Surrogate-model predictions

Crystal & Symmetry & System & Method & Binding energy (positive if they attract) (Fermi level at the conduction band's bottom) [eV] \\
\hline
HfO2 & Pca21 & nearest-neighbor pair of a titanium atom occupying a hafnium site and niobium at a hafnium site & surrogate HSE06 & -0.93 \\